At the ML-HSE06 level, antisite Li on the S sublattice in cesium lithium zinc sulfide CsLiZnS₂ (space group I4̄m2) (remark: further charges may be stable) shows a transition level above valence band (+1/0) of 2.85 eV.
At the ML-r2SCAN with HSE06 band edges level, Gd at the Mg position in magnesium hafnium oxide Mg₂HfO₄ (space group C2/m) (remark: further charges may be stable; 4f levels left out) shows a transition level above valence band (+1/0) of 4.95 eV.
At the ML-HSE06 level, Al on C's site in Ca3C3Se (space group Pnnm) (remark: further charges may be stable) shows a transition level above valence band (+1/0) of 0.66 eV.
At the ML-HSE06 level, S at the P position in Mg₂Si₂AsP₃ (space group C2) (remark: further charges may be stable) shows a transition level above valence band (+1/0) of 1.77 eV.
According to ML-HSE06, interstitial F in BaSiF6 (space group R-3) (remark: further charges may be stable) has a transition level above valence band (+1/0) of 1.09 eV.
At the ML-r2SCAN+rVV10 with HSE06 band edges level, F at the O position in Sb₂S₆O₂₁ (space group P1̄) (remark: further charges may be stable) shows a transition level above valence band (+1/0) of 2.84 eV.
According to ML-r2SCAN with HSE06 band edges, Ba on Cs's site in Cs3ZnH5 (space group I4/mcm) (remark: further charges may be stable) has a transition level above valence band (+1/0) of 3.34 eV.
According to ML-r2SCAN with HSE06 band edges, Mg at the Al position in barium pentafluoroaluminate (space group C2/c) (remark: further charges may be stable) has a transition level above valence band (+1/0) of 1.25 eV.